Machine-learning estimates, not calculations

Compound, Functional, Remark, Work of separation [J/m²]
hexagonal BeO(10-10)/orthorhombic AlGaN2(110) [wurtzite (10-10)] junction, ML-predicted r2SCAN+rVV10, -, 1.1
cubic Au(111)/rhombohedral MgTiO3(0001) junction, ML-predicted r2SCAN+rVV10, this method failed a lab check: work of separation, 0.8
orthorhombic KAs(010)/trigonal CaIr2P2(0001) junction, ML-predicted r2SCAN+rVV10, -, 0.9
Rh(111) deposited on MgB-terminated MgB2(10−14) (aluminium diboride type), ML-predicted r2SCAN+rVV10, "this method has passed no lab check, and failed one on pairs that react", 3.8
cubic AlP(110)/monoclinic LaNbO4(010) junction, ML-predicted r2SCAN+rVV10, -, 1
Fm-3m Th(111) on P-62m CaAgAs(10-10), ML-predicted r2SCAN+rVV10, this method failed a lab check: work of separation, 2.1
orthorhombic WTe2(001)/SnSe(100) (Pnma) junction, ML-predicted r2SCAN+rVV10, this method failed a lab check: work of separation, 0.3
cubic LaPb3(111)/orthorhombic SrY2O4(100) junction, ML-predicted r2SCAN+rVV10, this method failed a lab check: work of separation, 0.8
orthorhombic AlO2H(100)/orthorhombic GeSe(100) junction, ML-predicted r2SCAN+rVV10, -, 0.3
tetragonal FePt(101)/hexagonal BeO(0001)B junction, ML-predicted r2SCAN+rVV10, this method failed a lab check: work of separation, 1.2
Au(111) on ScB2(10−11) (aluminium diboride structure), ML-predicted r2SCAN+rVV10, "this method has passed no lab check, and failed one on pairs that react", 2.7
orthorhombic LaRh(010)/rhombohedral InGaZnO4(11-20) junction, ML-predicted r2SCAN+rVV10, this method failed a lab check: work of separation, 2.7
orthorhombic TiB(001)/hexagonal WB2(10-12) junction, ML-predicted r2SCAN+rVV10, -, 4
cubic Pd(100)/cubic ZrRu(100) junction, ML-predicted r2SCAN+rVV10, -, 5.3
cubic VIr3(110)/hexagonal MoP(10-10) junction, ML-predicted r2SCAN+rVV10, -, 4.1
R-3m BaNiF6(11-20) on I-42d CuGaS2(101), ML-predicted r2SCAN+rVV10, -, 0.6